Rough figures, taken from calculations and perturbed at random

With approximate HSE06, we obtain for diffusion of interstitial Sb in cubic BN (boron nitride) (F4̄3m) (zinc-blende, charge state +3) (remark: r2SCAN's barrier changed by -0.38 eV from the smaller supercell to the larger, so it may not be converged in the cell's size) a migration barrier in all three dimensions of 6.07 eV.
Calculations on a Ga monovacancy adjacent to Ga-site In (V_Ga–In_Ga) in α-gallium(III) nitride with approximate HSE06 (remark: In_Ga–v_Ga can rearrange into a lower defect) yield an E_bind (isolated defects minus complex) for EF at the CBM of -0.22 eV.
With approximate HSE06, we obtain for Al-site Sc adjacent to N-site C (Sc_Al–C_N) in wurtzite aluminum nitride (P6₃mc) an E_bind (isolated defects minus complex) for C_N[−1] + Sc_Al[0] ⇌ (C_N–Sc_Al)[−1] of -0.45 eV.
With approximate HSE06, we obtain for Al on Si's site next to B on Si's site in diamond cubic Si (Fd-3m) (remark: Al_Si–B_Si(0) may not be converged) an E_bind (isolated defects minus complex) for neutral pair from neutral constituents of 0.18 eV.
With approximate HSE06, we obtain for S-site Se adjacent to S-site C (Se_S–C_S) in 2H-molybdenum disulphide an E_bind (isolated defects minus complex) for neutral pair from neutral constituents of 0.24 eV.
Calculations on O-site N adjacent to Al-site Ga (N_O–Ga_Al) in theta-aluminum oxide with approximate HSE06 yield an E_bind (isolated defects minus complex) for Ga_Al[0] + N_O[+3] ⇌ (Ga_Al–N_O)[+3] of -0.92 eV.
With approximate HSE06, we obtain for Hf-site In adjacent to Hf-site Ca (In_Hf–Ca_Hf) in m-hafnia (remark: the host may rearrange around Ca_Hf–In_Hf(0); the host may rearrange around Ca_Hf(0)) an E_bind (isolated defects minus complex) for neutral pair from neutral constituents of 0.73 eV.
Calculations on Hf-site Sc adjacent to Hf-site Mg (Sc_Hf–Mg_Hf) in monoclinic ordered Hf₀.₅Zr₀.₅O₂ (Pc) (ordered mixed crystal) with approximate HSE06 (remark: the host may rearrange around Mg_Hf–Sc_Hf(+1); the host may rearrange around Mg_Hf–Sc_Hf(0)) yield a transition level ε(+1/0) measured from the VBM of 1.02 eV.